Estimated by a model fitted to DFT

With ML-estimated DFT-r2SCAN, we obtain for diffusion of silicon-site chromium via silicon vacancies in 4H-silicon carbide (q=-2) a migration barrier of 3.75 eV. With ML-predicted DFT-HSE06, we obtain for iron diffusing interstitially in rutile germanium dioxide (q=+1) a migration barrier of 0.37 eV.